These calculated values have been blurred a little, so none is exact.

Checked the approximate r2SCAN meta-GGA E_bind (positive if bound) for (As_Si–V_O)^{••} formed from As_Si^{•} + V_O^{•} for an As-on-Si substitution paired with an O-site vacancy (As_Si–V_O) in α-quartz silicon(IV) oxide (remark: the host may rearrange around As_Si–v_O(+2); As_Si–v_O(+2) may not be converged) and got about 1.6 eV.
The E_bind (positive if bound) for (Zn_Al–Zn_Al)′ formed from Zn_Al′ + Zn_Al^{×} obtained with approximate PBE0 for a Zn-on-Al substitution paired with a Zn-on-Al substitution (Zn_Al–Zn_Al) in aluminium nitride is about 0.51 eV.
This section concerns the P–vacancy pair (P_C–V_C) in carbon (Fd-3m, cubic), whose E_bind (positive if bound) for (P_C–V_C)′ formed from P_C^{•} + V_C′′ in approximate r2SCAN meta-GGA is about 9.37 eV.
The E_bind (positive if bound) for (Sr_Zr–Sr_Zr)^{×} formed from Sr_Zr^{×} + Sr_Zr^{×} obtained with approximate HSE06 hybrid DFT for a Sr-on-Zr substitution paired with a Sr-on-Zr substitution (Sr_Zr–Sr_Zr) in m-zirconium(IV) oxide (remark: the host may rearrange around Sr_Zr–Sr_Zr(0); the host may rearrange around Sr_Zr(0)) is 1.47 eV.
Method: approximate HSE06 hybrid DFT; property: E_bind (positive if bound) for (B_Al–C_N)^{•••••} formed from B_Al^{•} + C_N^{••••}; structure: a B-on-Al substitution paired with a C-on-N substitution (B_Al–C_N) in aluminium nitride (remark: B_Al–C_N(+5) has rearranged away from the named sites; B_Al–C_N(+5) may not be converged; C_N(+4) may not be converged); value: 2.72 eV.
The E_bind (positive if bound) for (Al_Ga–N_O)′ formed from Al_Ga^{×} + N_O′ for an Al-on-Ga substitution paired with a N-on-O substitution (Al_Ga–N_O) in indium gallium zinc oxide (P2/m, monoclinic, an ordered alloy), according to approximate PBE0, is 0.26 eV.
Question: For a Sn-on-Si substitution paired with Na in an interstitial position (Sn_Si–Na_i) in alpha-quartz silicon(IV) oxide, what is the E_bind (positive if bound) for (Sn_Si–Na_i)^{×} formed from Sn_Si′ + Na_i^{•} in approximate PBE0? Answer: 1.21 eV.
Based on approximate PBE0, the E_bind (positive if bound) for (S_O–Ga_i)^{•••} formed from S_O^{×} + Ga_i^{•••} for a S-on-O substitution paired with a Ga self-interstitial (S_O–Ga_i) in β-gallium sesquioxide (remark: S_O–Ga_i(+3) may not be converged) is estimated at 0.48 eV.
Checked the approximate HSE06 hybrid DFT E_bind (positive if bound) for EF at the VBM for C on a lattice site paired with C on a lattice site (C_Ge–C_Ge) in germanium and got about -1.1 eV.
What does approximate HSE06 hybrid DFT give for the E_bind (positive if bound) for (Mg_Al–H_i)′′ formed from Mg_Al′ + H_i′ of a Mg-on-Al substitution paired with H in an interstitial position (Mg_Al–H_i) in theta-aluminum(III) oxide? -0.5 eV.
If approximate r2SCAN meta-GGA is used for a Li-on-Ga substitution paired with a S-on-N substitution (Li_Ga–S_N) in gallium mononitride, the resulting E_bind (positive if bound) for (Li_Ga–S_N)^{×} formed from Li_Ga′ + S_N^{•} is about 1.2 eV.
For a B-on-Al substitution paired with a Ca-on-Al substitution (B_Al–Ca_Al) in aluminium nitride, approximate HSE06 hybrid DFT gives the E_bind (positive if bound) for EF at the CBM as about 0.5 eV.
Within approximate PBE0, the E_bind (positive if bound) for (In_Sn–Sb_Sn)^{×} formed from In_Sn′ + Sb_Sn^{•} for an In-on-Sn substitution paired with a Sb-on-Sn substitution (In_Sn–Sb_Sn) in rutile tin(IV) oxide comes to about 0.52 eV.
Q: What is the approximate HSE06 hybrid DFT E_bind (positive if bound) for (B_C–Sn_C)^{•} formed from B_C′ + Sn_C^{×} + 2 h⁺ for B on a lattice site paired with Sn on a lattice site (B_C–Sn_C) in cubic diamond (carbon)? A: 2.73 eV.
Approximate HSE06 hybrid DFT predicts the E_bind (positive if bound) for (Y_Al–N_i)′′′ formed from Y_Al^{×} + N_i′′′ for Y on Al's site next to interstitial N in wurtzite AlN (P63mc) to be about 1.02 eV.
[approximate HSE06 hybrid DFT] The E_bind (positive if bound) for (Mg_Zn–V_Zn)^{•} formed from Mg_Zn^{×} + V_Zn^{•} for a Mg-on-Zn substitution paired with a Zn-site vacancy (Mg_Zn–V_Zn) in indium gallium zinc oxide (P2/m, monoclinic, an ordered alloy) (remark: the host may rearrange around Mg_Zn–v_Zn(+1); a lower state of Mg_Zn–v_Zn(+1) may be missing; the host may rearrange around v_Zn(+1); a lower state of v_Zn(+1) may be missing) is -0.11 eV.
For As on the B site paired with a Be-on-B substitution (As_B–Be_B) in zincblende boron monoarsenide, the E_bind (positive if bound) for EF at the CBM expected from approximate HSE06 hybrid DFT is 0.0 eV.
Evaluating the E_bind (positive if bound) for (Fe_Ga–Li_Ga)′ formed from Fe_Ga^{×} + Li_Ga′ for a Fe-on-Ga substitution paired with a Li-on-Ga substitution (Fe_Ga–Li_Ga) in gallium mononitride with approximate r2SCAN meta-GGA gives 0.32 eV.
